# Machine-learning estimates for known or invented materials

We ran ML-DFT-r2SCAN on Al3 Ca1 Ga1 Sc2 Y3 (space group I-4m2) and found that its single-crystal elastic constant C11 is 104 GPa. We ran ML-DFT-r2SCAN on a neutral Hf vacancy in BaHf6N9 (space group P2/m) (Hf-rich) and found that its formation energy of the unrelaxed defect is 14 eV. When the manganese diselenide(100) surface (space group Pa-3) (from the bulk band edges) is calculated with ML-DFT-r2SCAN, the electron affinity is 4.1 eV. When silver aluminum telluride (space group P-4m2) (at 300 K) is calculated with ML-r2SCAN+rVV10, the volumetric heat capacity at constant volume is 1.3 MJ/(m³ K). When Cu4 Pd5 W1 (space group P4/mmm) is calculated with ML-DFT-r2SCAN, the single-crystal elastic constant C13 is 171 GPa. We ran ML-DFT-r2SCAN on a neutral missing Pd atom in Pd1 Ti2 (space group I4/mmm) (Pd-rich) and found that its formation energy of the unrelaxed defect is 2.4 eV. When Al1 Cl2 Cu1 Se6 (space group R3) is calculated with ML-r2SCAN+rVV10 and r2SCAN, the highest polar LO phonon frequency is 358 cm⁻¹. We ran ML-r2SCAN+rVV10 on Li5 P3 Sn1 (space group C2/c) and found that its linear pressure coefficient of E<sub>g</sub> is -23 meV/GPa.